La17.4Si14.2Ta3.9O64.4 glass | an ML model of a learned potential | dens. 5.15 g/cm3
Al(100)/single-layer HfS2 | ML-r2SCAN+rVV10 with HSE06 band edges (remark: this method failed a lab check) | n-SBH 0.31 eV
Sm2Ti2O5S2 (I4/mmm), Cu on O's site | ML-HSE06 (remark: further charges may be stable; 4f levels left out) | (0/−1) defect level above the top of the valence band 1.51 eV
U2Ti3SnO3 (Cmmm), (151) surface | ML-r²SCAN | fluorine adsorption energy calculated with the r²SCAN functional -2.76 eV